## BiIn₂Se₄ (space group P4/nnc, no. 126), F on the Se site (FSe), in the growth that favours it most
ML-r²SCAN+rVV10 with HSE06 band edges results
remark: further charges may be stable
formation energy for E_F in the middle of the band gap: 1.00 eV

## In₂Ra₂Te₅ (space group C2, no. 5), H interstitial defect (Hᵢ)
an ML model of the study of a defect (r²SCAN+rVV10, against HSE06's band edges) results
remark: further charges may be stable
ΔH_f of the defect at E_F = E_VBM + E_g/2 in its most favorable growth limit: 1.47 eV

## MgO₅Se₂ (space group Pbcn, no. 60), Mg monovacancy (VMg), in the growth that favours it most
ML-r²SCAN with HSE06 band edges results
remark: further charges may be stable
formation energy for E_F in the middle of the band gap: 0.95 eV

## Fe₃Mg₃NbO₁₄Si₂ (space group P321, no. 150), Si monovacancy (VSi), in the growth that favours it most
ML-r²SCAN with HSE06 band edges results
remark: further charges may be stable
formation energy for E_F in the middle of the band gap: 5.48 eV

## ZrO2 (space group P42/nmc), Nb on Zr's site, in the growth that favours it most
ML-r²SCAN with HSE06 band edges results
remark: further charges may be stable
formation energy for E_F in the middle of the band gap: -0.01 eV

## Ba₂LaNbO₆ (space group Fm3̄m, no. 225), F on the O site (FO), in the growth that favours it most
ML-r²SCAN with HSE06 band edges results
remark: further charges may be stable
formation energy for E_F in the middle of the band gap: -0.91 eV

## ScVO4 (space group I41/amd), interstitial V, in the growth that favours it most
ML-r²SCAN with HSE06 band edges results
remark: further charges may be stable
formation energy for E_F in the middle of the band gap: -0.04 eV

## Sc6ZrO8(PO4)2 (space group C2), interstitial O, in the growth that favours it most
ML-r²SCAN with HSE06 band edges results
remark: further charges may be stable
formation energy for E_F in the middle of the band gap: 1.84 eV

## CeCuInO₄ (space group Imma, no. 74), Cu antisite on the In site (CuIn), in the growth that favours it most
ML-r²SCAN with HSE06 band edges results
remark: further charges may be stable
formation energy for E_F in the middle of the band gap: 0.49 eV

## Na₂PdSe₃ (space group Cc, no. 9), N on the Se site (NSe), in the growth that favours it most
ML-r²SCAN with HSE06 band edges results
remark: further charges may be stable
formation energy for E_F in the middle of the band gap: 3.82 eV

## SrZn2P2 (space group Pnma), O on P's site, in the growth that favours it most
ML-r²SCAN with HSE06 band edges results
remark: further charges may be stable
formation energy for E_F in the middle of the band gap: 2.01 eV

## GeC (space group P63mc), interstitial Te
an ML model of the study of a defect (r²SCAN, against HSE06's band edges) results
remark: further charges may be stable
ΔH_f of the defect at E_F = E_VBM + E_g/2 in its most favorable growth limit: 8.67 eV